# Surrogate-model predictions for real and hypothetical materials

compound; symmetry; system; method; remark; IP [eV]
SrMgH4; Cmcm; (011) surface plane, from the bulk band edges; ML-r2SCAN meta-GGA; -; 5.12
SrGaAlO4; P4/nbm; (100) surface plane, from the bulk band edges; ML-HSE06 hybrid DFT; -; 7.58
Cd2ZnTe2O; Cmc2_1; (310) surface plane, from the bulk band edges; ML-r2SCAN+rVV10; -; 5.50
Tl3TaTe4; I-43m; (110) surface plane, from the bulk band edges; ML-HSE06 hybrid DFT; -; 5.14
SrB4Se4S3; Ima2; (110) surface plane, from the bulk band edges; ML-r2SCAN+rVV10; -; 5.84
Mg3(PO4)2; P21/c; (001) surface, from the bulk band edges; ML-r2SCAN meta-GGA; -; 7.07
HoNiPdBr2F7; C2/c; (001) surface plane, from the bulk band edges; ML-r2SCAN meta-GGA; 4f levels left out; 7.68
C3H8MgN2O6; P2_12_12_1; (120) surface plane, from the bulk band edges; ML-HSE06 hybrid DFT; -; 7.72